Machine-learning estimates, not calculations

## 4H-carborundum, defect pair of tellurium replacing silicon and a carbon-site vacancy
ML-predicted HSE results
pairing energy for Te_{Si} (q = +1) + V_{C} (q = 0) → (Te_{Si}–V_{C}) (q = +1) (positive means attraction): 3.36 eV